These notes report only estimates from a machine-learned model of what the named methods would give, not calculations or measurements. Some random noise has been added.

Turning to a nearest-neighbor Ta_i–Cu_Ge pair in α-germanium, the ML-predicted HSE06 hybrid DFT binding energy (positive if they attract) (between neutral defects) amounts to about 2.3 eV.
System: a cluster of two S and one C substituted next to a vacancy in diamond-cubic germanium (Fd-3m) (remark: all defects neutral); functional: ML-predicted HSE06 hybrid DFT; total binding energy: 4.5 eV.
The binding energy (positive if they attract) (between neutral defects) that ML-predicted HSE06 hybrid DFT assigns to a nearest-neighbor Zn_Si–Li_i pair in zinc blende SiGe (ordered alloy structure) is 1.5 eV.
At the ML-predicted HSE06 hybrid DFT level, the total complex binding energy (summed formation energies of the neutral constituents minus that of the neutral cluster) for the In3V complex in diamond-cubic Ge (Fd-3m) is 3.1 eV.
Checked the ML-predicted HSE06 hybrid DFT incremental interstitial binding energy for B at an interstitial site attached to a cluster of one N substituted next to a vacancy in diamond-cubic Ge (remark: all defects neutral) and got about 4.21 eV.
